Surrogate-model predictions

Pnma MgB4(101) on P212121 BeO2H2(001) by surrogate r2SCAN+rVV10 -> ideal work of separation (W_sep) 1.34 J m-2
R-3m Y2C(10-14) on Fm-3m Ag(100) by surrogate r2SCAN+rVV10 -> ideal work of separation (W_sep) 1.79 J m-2
Cc Cu2GeS3(010) on I-42m Ag2BaGeS4(110) by surrogate r2SCAN+rVV10 -> ideal work of separation (W_sep) 0.79 J m-2
film of La(0001) (P63/mmc) on MoO2(010) (P21/c) by surrogate r2SCAN+rVV10 -> ideal work of separation (W_sep) 2.98 J m-2
interface between Mg(0001) and Pb-ended tetragonal perovskite-type PbTiO3(100) by surrogate r2SCAN+rVV10 (remark: this method failed a lab check: a work of adhesion's change between two substrates) -> separation work 0.65 J m-2
film of ZrSi2(021) (Cmcm) on LaSeF(0001) (P63/mmc) by surrogate r2SCAN+rVV10 (remark: this method failed a lab check: work of separation) -> ideal work of separation (W_sep) 0.79 J m-2
film of Ag3PS4(010) (Pmn21) on LiC(112) (Immm) by surrogate r2SCAN+rVV10 -> ideal work of separation (W_sep) 0.49 J m-2
film of Zr5Te4(100) (I4/m) on GdGaO3(001) (Pnma) by surrogate r2SCAN+rVV10 (remark: this method failed a lab check: work of separation) -> ideal work of separation (W_sep) 1.26 J m-2
I4/mcm Co2B(211) on R-3m Bi(01-12) by surrogate r2SCAN+rVV10 -> ideal work of separation (W_sep) 2.25 J m-2
Fm-3m Ag(110) on R-3m KLaO2(0001) by surrogate r2SCAN+rVV10 (remark: this method failed a lab check: work of separation) -> ideal work of separation (W_sep) 0.34 J m-2
film of NbAu2(10-11) (P6/mmm) on LuIr2(100) (Fd-3m) by surrogate r2SCAN+rVV10 -> ideal work of separation (W_sep) 3.66 J m-2
P-6m2 MoP(10-10) on Pm-3m LiTl(100) by surrogate r2SCAN+rVV10 -> ideal work of separation (W_sep) 1.97 J m-2